Learned estimates of DFT results:

Calculations on IrPt$_{5}$Zn$_{6}$ intermetallic (P2/m, No. 10) with ML-r²SCAN yield a plasma frequency of 6.55 eV. Calculations on Th$_{2}$Si$_{3}$Sn$_{2}$S$_{12}$ (P321, No. 150) with ML-r2SCAN+rVV10 yield an estimated band gap of 1.99 eV. Calculations on the (01-12) surface of Rb2MnU3O12 (R-3m) (from the bulk band edges) with ML-HSE06 yield an ionization potential of 6.91 eV. With ML-r2SCAN+rVV10, we obtain for C$_{4}$H$_{4}$Se$_{4}$Pb (P2$_{1}$/c, No. 14) a formation energy of -0.08 eV/atom. With ML-r2SCAN on a learned potential's paths, we obtain for Ag diffusion via vacancies in Fr$_{2}$K$_{6}$ZnAg$_{2}$PoS$_{8}$ (P1, No. 1) (ion charge: 1, path: the easiest) a migration barrier of 0.95 eV. With ML-r2SCAN+rVV10, we obtain for Bi$_{2}$O$_{2}$Se(101) covered by CuGaTe$_{2}$(110) (remark: this method failed a lab check) a work of separation of 0.46 J/m². Calculations on the junction between NaNb$_{0.25}$Ta$_{0.75}$O$_{3}$ and BiScO$_{3}$, strained to NaTa$_{0.75}$Nb$_{0.25}$O$_{3}$ (001) with an ML model of a dielectric-dependent hybrid with spin–orbit coupling (remark: this method failed a lab check) yield an electron barrier from the first layer into the second of 0.57 eV. Calculations on glassy Nb$_{2}$O$_{5}$-SiO$_{2}$ (45 mol% SiO$_{2}$, balance Nb$_{2}$O$_{5}$) with ML-r2SCAN+rVV10 (remark: a learned potential made the glass) yield a formation energy of -2.87 eV/atom. With ML-r2SCAN with HSE06 band edges, we obtain for the La$_{2}$Sn$_{5}$/GaP(110) interface (remark: this method failed a lab check) an electron barrier of 1.32 eV. With ML-r2SCAN+rVV10, we obtain for MoO$_{3}$(100) covered by Ta(110) (remark: this method failed a lab check) a work of separation of 3.91 J/m². With ML-r²SCAN, we obtain for the (001) surface plane of hafnium tin sulfide HfSnS$_{4}$ (C2/m, No. 12) an ionization potential of 6.68 eV. With ML-r²SCAN, we obtain for the magnesium scandium fluoride MgScF$_{5}$ (C2/c, No. 15) a static dielectric constant of 7.5. With ML-r2SCAN+rVV10, we obtain for In$_{3}$BrCl$_{3}$ (Pm-3m, No. 221) a bulk modulus of 30.2 GPa. Calculations on glassy Al$_{0.68}$Si$_{0.32}$O$_{x}$N$_{y}$ (N/(N+O) = 0.37) with ML-HSE06 (remark: a learned potential made the glass) yield an estimated gap with tail states of 4.16 eV. With ML-r²SCAN, we obtain for RbCo$_{6}$AgPd$_{2}$ intermetallic (I4, No. 79) a bulk modulus of 66 GPa. With ML-HSE06, we obtain for the potassium magnesium rhenium oxide K$_{3}$MgRe$_{3}$O$_{13}$ (P-3c1, No. 165) an electronic permittivity of 2.57.